The numbers that follow are not calculations or measurements: all are machine-learned estimates of what the specified method would give. Some random noise has been added.

For a defect pair in silicon with the H_i defect next to Zr at an interstitial site, ML-predicted HSE06 gives the association energy (energy released on pairing, with all species neutral) as 1.64 eV.
Checked the ML-predicted HSE06 binding energy (energy released when two neutral defects form a neutral pair) for Cl substituting for Si and C on a host lattice site on neighbouring sites in silicon and got 1.46 eV.
Entry for the Al_i defect directly beside an extra F atom between lattice sites in SiGe (F-43m): ML-predicted HSE06 defect-pair binding energy (all species neutral, positive for attraction) = 1.2 eV.
For a complex of one vacancy and one C and three S on adjoining lattice sites in Ge, the ML-predicted HSE06 cluster binding energy (isolated neutral vacancy and dopants minus the neutral cluster) is 7.1 eV.
For a system consisting of germanium containing an extra Co atom between lattice sites attached to a vacancy decorated with four Se on adjacent substitutional sites, the ML-predicted HSE06 interstitial trapping energy (energy before capture minus energy after, neutral charge states throughout) is 1.5 eV.
What does ML-predicted HSE06 give for the incremental binding energy (separate cluster and interstitial minus the combined complex, all neutral) of the Co interstitial added to a complex of one vacancy and two Mg on adjoining lattice sites in germanium? 1.78 eV.
The table lists the ML-predicted HSE06 total binding energy for a dopant-vacancy complex of composition AsSbV in Si (Fd-3m) (remark: all defects neutral) as about 3.0 eV.
Turning to a single Zr interstitial with Na on the Ge sublattice as its nearest neighbour in SiGe, ordered as zinc blende (the real alloy is random), the ML-predicted HSE06 pair dissociation energy (energy needed to split the neutral pair into isolated neutral defects) amounts to about 3.1 eV.
ML-predicted HSE06 incremental interstitial binding energy for an interstitial Zr atom attached to the Zn4V complex in silicon (remark: all defects neutral): 2.70 eV.
[ML-predicted HSE06] The binding energy for the Sr_Ge substitutional defect with the Cr_i defect as its nearest neighbour in SiGe, ordered as zinc blende (the real alloy is random) (remark: all defects neutral) is 2.45 eV.
For the Se-on-Ge substitution adjacent to O substituting for Ge in SiGe (F-43m) (remark: all defects neutral), the pairwise binding energy at the ML-predicted HSE06 level of theory is about 1.76 eV.
The value we adopt for the ML-predicted HSE06 neutral-state binding energy of a single S interstitial and a single Nb atom replacing Si side by side in silicon is 2.7 eV.
When the first-neighbour pair formed by the Pd interstitial and the Al_Ge substitutional defect in germanium (remark: all defects neutral) is treated with ML-predicted HSE06, the defect-pair binding energy is 1.1 eV.
In ML-predicted HSE06, the pairing energy (isolated neutral defects minus neutral pair, positive if bound) associated with the nearest-neighbour configuration of an extra C atom between lattice sites and the Ca_Si substitutional defect in SiGe is 1.5 eV.
Checked the ML-predicted HSE06 interstitial-to-cluster binding energy for germanium containing an interstitial Zr atom attached to the vacancy-dopant cluster Bi2V (remark: all defects neutral) and got about 1.8 eV.
Estimated defect-pair binding energy (all species neutral, positive for attraction) for an interstitial Pd atom directly beside C on a host lattice site in Si (Fd-3m) (ML-predicted HSE06): 0.7 eV.
